Q: What does ML-DFT-r2SCAN give for Au14Cd21Ac2Ca12 (P4/mmm)?
A: The estimated band gap is 0.00 eV.

Task: estimate the ML-r2SCAN+rVV10 result for Cu2SiNi3Te7 (C2/m).
Answer: estimated band gap 0.00 eV

Task: estimate the ML-r2SCAN+rVV10 result for Ca6GaP2 (Cmmm).
Answer: estimated band gap 0.00 eV

Q: What does ML-DFT-r2SCAN give for ordered Ba0.2Sr0.8O (R-3m)?
A: The estimated band gap is 3.25 eV.

Q: What does ML-DFT-r2SCAN give for CuTa3F7 (P4/mbm)?
A: The estimated band gap is 0.00 eV.

Task: estimate the ML-DFT-r2SCAN result for Mn5Al5As6Pd2 (P4/nmm).
Answer: estimated band gap 0.00 eV

Q: What does ML-r2SCAN+rVV10 give for Al36Be7MgSi7B4 (P63/mmc)?
A: The estimated band gap is 0.00 eV.

Q: What does ML-DFT-r2SCAN give for Cs24Pr8ScBi15O48 (P3m1) (remark: 4f levels left out)?
A: The estimated band gap is 2.89 eV.

Task: estimate the ML-DFT-r2SCAN result for Nb5CuO3 (Cmcm).
Answer: estimated band gap 0.00 eV

Task: estimate the ML-r2SCAN+rVV10 result for Ag4Ba4Li2K2Po3Te9 (P1).
Answer: estimated band gap 0.29 eV

Q: What does ML-DFT-r2SCAN give for Ga13Rh (C2/m)?
A: The estimated band gap is 0.00 eV.

Task: estimate the ML-r2SCAN+U+rVV10 result for Ni5ZrO4(BO3)2 (Pmc21).
Answer: estimated band gap 1.93 eV

Q: What does ML-DFT-r2SCAN give for InZn4Ag3La2 (P-4m2)?
A: The estimated band gap is 0.00 eV.

Q: What does ML-optB86b-vdW give for Sb2Te2S (R-3m)?
A: The estimated band gap is 0.05 eV.

Task: estimate the ML-DFT-r2SCAN result for Os4BaSb12 (Im-3).
Answer: estimated band gap 0.00 eV

Task: estimate the ML-r2SCAN+rVV10 result for Eu2Sr2C3O10 (I4/mmm).
Answer: estimated band gap 0.30 eV